Surrogate-model predictions for possibly hypothetical materials (not simulated directly):

Within ML-r2SCAN, tetragonal SnSb₂P₂WO₁₂ in P4₁, No. 76 is found to have a volume of 14.3 Å³/atom.
cubic magnesium cobalt sulfide in Fd-3m, No. 227 was studied in ML-r2SCAN, where its C44 equals 57.9 GPa.